At the ML-r2SCAN+rVV10 with HSE06 band edges level, cubic PbTe(100) on a hexagonal CdS(11-20) substrate shows a valence offset (film less substrate) of 1.4 eV. According to ML-r2SCAN+rVV10 with HSE06 band edges, P-4m2 Si3Ge(112) [diamond structure (110)] on Fd-3m Co3O4(100) has a valence offset (film less substrate) of 1.7 eV. According to ML-r2SCAN+rVV10 with HSE06 band edges, tetragonal BaCu2O2(101) on an InSe(0001) [P6_3/mmc] substrate has a valence offset (film less substrate) of 0.6 eV. At the ML-r2SCAN+rVV10 with HSE06 band edges level, orthorhombic ZnSb(010) on a cubic K2SnCl6(110) substrate shows a valence offset (film less substrate) of 3.5 eV. At the ML-r2SCAN+rVV10 with HSE06 band edges level, rhombohedral Sb2Te3(0001) on an orthorhombic SrZrO3(001) substrate shows a valence offset (film less substrate) of 2.2 eV. At the ML-r2SCAN+rVV10 with HSE06 band edges level, cubic AlAs(110) on a Fe(100) [Fd-3m] substrate, lattice match 3 shows a valence offset (film less substrate) of 0.1 eV. At the ML-r2SCAN+rVV10 with HSE06 band edges level, orthorhombic CaSO4(010) on an orthorhombic Ag2BaSnSe4(001) substrate shows a valence offset (film less substrate) of -3.8 eV. At the ML-r2SCAN+rVV10 with HSE06 band edges level, I-42d ZnSnAs2(110) on Pnma MnB4(101), fit 3 shows a valence offset (film less substrate) of 0.1 eV. At the ML-r2SCAN+rVV10 with HSE06 band edges level, trigonal La2O3(0001) on a cubic ZrOS(110) substrate shows a valence offset (film less substrate) of -1.0 eV. According to ML-r2SCAN+rVV10 with HSE06 band edges, cubic Rb2TeCl6(100) on an orthorhombic InPO4(010) substrate has a valence offset (film less substrate) of 2.6 eV. According to ML-r2SCAN+rVV10 with HSE06 band edges, cubic SrCl2(110) on a hexagonal BN(0001) substrate has a valence offset (film less substrate) of -0.4 eV. According to ML-r2SCAN+rVV10 with HSE06 band edges, trigonal MgCl2(0001) on an orthorhombic Bi2Al4O9(010) substrate has a valence offset (film less substrate) of -2.5 eV. At the ML-r2SCAN+rVV10 with HSE06 band edges level, orthorhombic CaPtO3(010) on an orthorhombic KNbO3(010) substrate shows a valence offset (film less substrate) of 1.4 eV. At the ML-r2SCAN+rVV10 with HSE06 band edges level, rhombohedral Bi2Te3(0001) on a tetragonal PbClF(001) substrate, lattice match 2 shows a valence offset (film less substrate) of 2.7 eV. According to ML-r2SCAN+rVV10 with HSE06 band edges, cubic Ge(110) on a HfO2(001) [Pbca] substrate, lattice match 3 has a valence offset (film less substrate) of 4.5 eV. According to ML-r2SCAN+rVV10 with HSE06 band edges, cubic CuCl(110) on a hexagonal MoTe2(0001) substrate has a valence offset (film less substrate) of -0.5 eV.